All results below come from a machine-learned surrogate that estimates what the named method would give; none is a calculation or measurement. Some random noise has been added.

Note that the ML-estimated r2SCAN interfacial segregation energy for a substitutional Si atom at the plane of contact between ZrGe and Ge(110) (remark: an idealized interface) is about 0.2 eV.
Within ML-estimated r2SCAN, the interface segregation energy (lowest-energy interface site minus semiconductor bulk site) for one S atom in an interstitial position at the junction of LaRh3 (relaxed from COD 1539391) and Si(111) (remark: an idealized interface) comes to -1.8 eV.
Result for interstitial C at the CoSi2 (fluorite type)/Si(110) interface (remark: an idealized interface), ML-estimated r2SCAN level, best-site segregation energy (interface minus semiconductor interior): -1.9 eV.
The table lists the ML-estimated r2SCAN interfacial segregation energy for the ScNi/Si(001) interface with substitutional As (remark: an idealized interface) as -1.6 eV.
Turning to an extra Al atom between lattice sites located at the SiGe(001)/amorphous Ca0.8Ge0.2O1.2 boundary (remark: an idealized interface; a learned potential made the glass), the ML-estimated r2SCAN segregation energy per atom (most stable interface position minus a position inside the semiconductor) amounts to -3.56 eV.
The ML-estimated r2SCAN prediction for the interface segregation energy of interstitial Li at the interface that Si(001) forms with BaGe (remark: an idealized interface) is -0.47 eV.
The ML-estimated r2SCAN prediction for the minimum segregation energy (interface minus semiconductor interior, at the most favourable site) of an interface between Mo and SiGe(110) containing an interstitial Cr atom (remark: an idealized interface) is about -2.5 eV.
